Estimates for ideal, clean interfaces

HfSi2(010) [Cmcm] on Ir(100) [Fm-3m]
functional: surrogate r2SCAN+rVV10
interface separation energy: 5.42 J m⁻²

I41/amd GdVO4(110) on I-42d MgSiAs2(100)
functional: surrogate r2SCAN+rVV10
interface separation energy: 1.01 J m⁻²

Mo2N(001) [I4_1/amd] on HfO2(111) [Fm-3m]
functional: surrogate r2SCAN+rVV10
remark: this method failed a lab check: work of separation
interface separation energy: 1.89 J m⁻²

Cr2O3(0001) [R-3c] on InF3(0001) [R-3c]
functional: surrogate r2SCAN+rVV10
interface separation energy: 1.33 J m⁻²

NbB2(0001) [P6/mmm] on Mg4Ta2O9(0001) [P-3c1]
functional: surrogate r2SCAN+rVV10
remark: this method failed a lab check: work of separation
interface separation energy: 2.75 J m⁻²

P-4m2 InGaAs2(112) [zincblende (110)] on Fm-3m RbH(110)
functional: surrogate r2SCAN+rVV10
interface separation energy: 1.12 J m⁻²

Pnnm CaBr2(110) on P-3m1 Ho2O2Se(0001)
functional: surrogate r2SCAN+rVV10
interface separation energy: 0.27 J m⁻²

LuN(100) [Fm-3m] on SrTiO3(110) [Pm-3m]
functional: surrogate r2SCAN+rVV10
interface separation energy: 1.27 J m⁻²

Pt2Si(101) [I4/mmm] on AlInAs2(100) [P-4m2] [zincblende (110)]
functional: surrogate r2SCAN+rVV10
remark: this method failed a lab check: work of separation
interface separation energy: 1.49 J m⁻²

ScS(100) [Fm-3m] on ZnAs(001) [Pbca]
functional: surrogate r2SCAN+rVV10
remark: this method failed a lab check: work of separation
interface separation energy: 0.79 J m⁻²

W(100) [Im-3m] on LiCl(100) [Fm-3m]
functional: surrogate r2SCAN+rVV10
remark: this method failed a lab check: work of separation
interface separation energy: 0.67 J m⁻²

HfW2(110) [Fd-3m] on IrSb3(110) [Im-3]
functional: surrogate r2SCAN+rVV10
remark: this method failed a lab check: work of separation
interface separation energy: 3.67 J m⁻²

NiAl(110) [Pm-3m] on GaP(110) [F-43m]
functional: surrogate r2SCAN+rVV10
remark: this method failed a lab check: work of separation
interface separation energy: 1.47 J m⁻²

V(110) [Im-3m] on TiAl(001) [P4/mmm]
functional: surrogate r2SCAN+rVV10
interface separation energy: 4.6 J m⁻²

Nb3Si2(100) [P4/mbm] on InNbO4(11-1) [P2/c]
functional: surrogate r2SCAN+rVV10
remark: this method failed a lab check: work of separation
interface separation energy: 2.55 J m⁻²

BaNbO3(100) [Pm-3m] on ScF3(100) [Pm-3m]
functional: surrogate r2SCAN+rVV10
remark: this method failed a lab check: work of separation
interface separation energy: 0.91 J m⁻²